A fitted model's guesses for possibly hypothetical materials.

formula & space group & functional & electronic permittivity \\
\hline
PtRb$_{2}$S$_{2}$ & Immm, #71 & ML-r2SCAN and r2SCAN+rVV10 & 4.99 \\